ML estimates (not calculations)

Ag2TaNbO6 in R3 | ML-hybrid DFT (HSE06) | static dielectric constant: 53
LiMn2FeO6 in C2/m | ML-r2SCAN+U, with HSE06's ε∞ | static dielectric constant: 15
Zn4Fe6O13 in I-43m | ML-DFT (r2SCAN) | static dielectric constant: 11
BaAc2BeS5 in C2 | ML-r2SCAN and r2SCAN+rVV10 | static dielectric constant: 17
La2YTiCo2SiO11 in Pmc2_1 | ML-r2SCAN+U and HSE06 | static dielectric constant: 21
AgZnTlTe3 in Cm | ML-r2SCAN and r2SCAN+rVV10 | static dielectric constant: 15
ZnNi3O4 in P4/mmm | ML-r2SCAN+U and HSE06 | static dielectric constant: 14
Tb4Cu2O7 in C2/m | ML-DFT (r2SCAN) | static dielectric constant: 16
V3Te4SeO17 in Pm-3m | ML-r2SCAN+rVV10 | static dielectric constant: 27
Nd2Ta2O7Br2 in C2/m | ML-DFT (r2SCAN) | static dielectric constant: 23
GaAlSb2 in I-42d | ML-r2SCAN and r2SCAN+rVV10 | static dielectric constant: 13
Mn3TiO8 in Pm | ML-r2SCAN+U, with HSE06's ε∞ | static dielectric constant: 19
Si3O5 in C2/c | ML-PBEsol+U | static dielectric constant: 5.3
BiS2O6 in P-1 | ML-r2SCAN+U and HSE06 | static dielectric constant: 18
Nd4FeOS6 in P6_3mc | ML-r2SCAN and HSE06 | static dielectric constant: 21
K2NaInAs2 in Ibam | ML-r2SCAN and r2SCAN+rVV10 | static dielectric constant: 12